Bismuth diffusion via vacancies in sodium bismuthate(V) (C2/m) (ion charge: 3, path: the easiest) was studied in ML-r²SCAN on a learned potential's paths, where its migration barrier equals 1.6 eV.
Within ML-r²SCAN on a learned potential's paths, Se_{i} diffusion in GeMg4Se5 (R3m) (path: the easiest) is found to have a migration barrier of 0.6 eV.
Within ML-r²SCAN on a learned potential's paths, nitrogen diffusion via vacancies in zirconium mononitride (Fm-3m) (path: the easiest) is found to have a migration barrier of 3.2 eV.
Oxygen diffusion via vacancies in Li5U2Ni3O12 (P-4) (ion charge: -2, path: the easiest) was studied in ML-HSE06 on a learned potential's paths, where its migration barrier equals 0.7 eV.
Sulfur diffusion via vacancies in tin(IV) sulfide (P4_2/mnm) (ion charge: -2, path: the easiest) was studied in ML-r²SCAN on a learned potential's paths, where its migration barrier equals 1.0 eV.
Barium diffusion via vacancies in Ba8GeTi7O24 (I4mm) (ion charge: 2, path: the easiest) was studied in ML-HSE06 on a learned potential's paths, where its migration barrier equals 4.2 eV.
Within ML-r²SCAN on a learned potential's paths, Te_{i} diffusion in lanthanum sesquitelluride (Pnma) (ion charge: 1, path: the easiest) is found to have a migration barrier of 0.3 eV.
Oxygen diffusion via vacancies in La4As2O3S6 (P1) (ion charge: -2, path: the easiest) was studied in ML-HSE06 on a learned potential's paths, where its migration barrier equals 0.9 eV.
Be_{i} diffusion in RbLuSc2BeIn2S7 (Cmcm) (ion charge: 3, path: the easiest) was studied in ML-HSE06 on a learned potential's paths, where its migration barrier equals 0.8 eV.
Calcium diffusion via vacancies in calcium molybdenum oxide (I4_1/a) (ion charge: 2, path: the easiest) was studied in ML-HSE06 on a learned potential's paths, where its migration barrier equals 1.9 eV.
Within ML-HSE06 on a learned potential's paths, Ba migration by the vacancy mechanism in Ba2CuO3 (Immm) (charge: 2, path: the easiest) is found to have a migration barrier of 1.4 eV.
Oxygen diffusion via vacancies in Gd2Ni2SbO9 (R-3m) (path: the easiest) was studied in ML-r²SCAN on a learned potential's paths, where its migration barrier equals 0.8 eV.
In_{i} diffusion in MnIn12SiB12 (R3m) (path: the easiest) was studied in ML-r²SCAN on a learned potential's paths, where its migration barrier equals 0.3 eV.
Within ML-r²SCAN on a learned potential's paths, oxygen diffusion via vacancies in LaBiO2 (Immm) (path: the easiest) is found to have a migration barrier of 0.7 eV.
Within ML-r²SCAN+rVV10 on a learned potential's paths, S_{i} diffusion in Na2Hf2Mg2Cd3S10 (P2_1/c) (path: the easiest) is found to have a migration barrier of 0.7 eV.
Sodium diffusion via vacancies in Na2Ni(NO3)4 (P2_1/c) (ion charge: 1, path: the easiest) was studied in ML-HSE06 on a learned potential's paths, where its migration barrier equals 0.6 eV.